Values estimated by a neural network for real and hypothetical materials:

At the ML model of the study of adsorption in HSE06 (starting from r2SCAN's structures) level, the (111) surface of Fe2Ga3Si [Fd-3m] shows a HSE06 adsorption energy of S of -1.5 eV.